# Neural-network predictions (not first-principles results)

- YNb3O6 in P-42m: ML-r2SCAN meta-GGA static relative permittivity 16.3
- Bi2Ge3Se6 in Cm, #8: ML-r2SCAN and r2SCAN+rVV10 static relative permittivity 81
- V2CuAg5O8 in P1, #1: ML-r2SCAN meta-GGA static relative permittivity 12.6
- Rh2FeO4 in Fd-3m, #227: ML-r2SCAN+U and HSE06 static relative permittivity 10.9